Estimates for ideal, clean interfaces

Compound; Functional; Remark; Result
Fd-3m Fe3O4(100) on I4/mmm ZrAl3(001); ML-estimated r²SCAN+rVV10; -; work of interfacial separation 2.7 J m-2
cubic CoGa(110) on top of β-Ta2N(10-10); ML-estimated r²SCAN+rVV10; -; work of interfacial separation 3.4 J m-2
Pnma ZrPtGe(100) on Pa-3 SrN2O6(100); ML-estimated r²SCAN+rVV10; this method failed a lab check: work of separation; work of interfacial separation 3.5 J m-2
tetragonal CuAu(110) on top of tetragonal PbF4(001); ML-estimated r²SCAN+rVV10; this method failed a lab check: work of separation; work of interfacial separation 1.7 J m-2
rutile IrO2(100) on top of cubic TiC(100); ML-estimated r²SCAN+rVV10; -; work of interfacial separation 3 J m-2
rhombohedral MgPSe3(0001) on top of orthorhombic AlTaO4(001); ML-estimated r²SCAN+rVV10; -; work of interfacial separation 0.3 J m-2
trigonal TiTe2(0001) on top of orthorhombic HfSi(001); ML-estimated r²SCAN+rVV10; -; work of interfacial separation 1.2 J m-2
orthorhombic Ta3N5(001) on top of CdSb-type ZnAs(001); ML-estimated r²SCAN+rVV10; -; work of interfacial separation 1.3 J m-2
I41md TaP(101) on Cmcm TaB(010); ML-estimated r²SCAN+rVV10; -; work of interfacial separation 4.4 J m-2
tetragonal MoSi2(101) on top of hexagonal Tc(0001); ML-estimated r²SCAN+rVV10; -; work of interfacial separation 4.4 J m-2
Cmcm Fe3Al2Si4(010) on I4/mmm VNi3(001); ML-estimated r²SCAN+rVV10; -; work of interfacial separation 4.4 J m-2
NaCl-type ErAs(100) on top of hexagonal WC(10-10); ML-estimated r²SCAN+rVV10; -; work of interfacial separation 2.4 J m-2
Fm-3m SnF3(100) on Fm-3m LiH(100); ML-estimated r²SCAN+rVV10; -; work of interfacial separation 0.5 J m-2
Ti(0001) bonded to B-terminated ScB2(11−21) (aluminium diboride type); ML-estimated r²SCAN+rVV10; this method has passed no lab check, and failed one on pairs that react; work of separation (WoS) 5.3 J m-2
TaN(10-10) [P-6m2] on top of anti-ThCr2Si2-type Gd2BiO2(101); ML-estimated r²SCAN+rVV10; -; work of interfacial separation 1.1 J m-2
cubic TiW(100) [bcc (100)] on top of TaN(10-10) [P-6m2]; ML-estimated r²SCAN+rVV10; -; work of interfacial separation 3.6 J m-2